Formula & Theory & Remark & Electron barrier [eV] \\
\hline
ML α-In$_{2}$Se$_{3}$ (octahedral In down) contacted by TaSe$_{2}$ & ML-r2SCAN+rVV10 with HSE06 band edges & this method failed a lab check & 0.25 \\